Surrogate-model predictions

ML-predicted r2SCAN+rVV10 run on film of Pnma ZrGe (001) on C2/c SrGeO3 (11-1) (remark: this method failed a lab check: work of separation) finished: work of separation = 1.03 J/m²
ML-predicted r2SCAN+rVV10 run on film of Fm-3m Ni (100) on P2_1 HfZrO4 (001) [ferroelectric hafnia (100)] (remark: this method failed a lab check: work of separation) finished: work of separation = 2.12 J/m²
ML-predicted r2SCAN+rVV10 run on Fm-3m Pd(110) on P63/mmc Ta2AlC(0001) finished: work of separation = 5.39 J/m²
ML-predicted r2SCAN+rVV10 run on film of P2/c LuTaO4 (11-1) on P2_13 OsSi (100) finished: work of separation = 1.45 J/m²
ML-predicted r2SCAN+rVV10 run on film of P-6m2 WC (11-20) on Pnnm Pd2B (101) finished: work of separation = 4.28 J/m²
ML-predicted r2SCAN+rVV10 run on film of I4/mmm ZrH2 (101) on P3_121 IrGe4 (10-11) finished: work of separation = 1.87 J/m²
ML-predicted r2SCAN+rVV10 run on film of Pnma SrNbO3 (010) on Fm-3m Co2FeAl (100) finished: work of separation = 4.1 J/m²
ML-predicted r2SCAN+rVV10 run on P63/mmc Lu(0001) on R32 Ni3S2(21-31) finished: work of separation = 3.43 J/m²